Learned estimates of DFT results for known or invented materials (not calculations).

At the ML-DFT-LDA level, a (01-12)-oriented surface of trigonal SrY$_{5}$AlAg$_{5}$Au$_{2}$ in P-3m1, #164 shows a work function of 3.53 eV.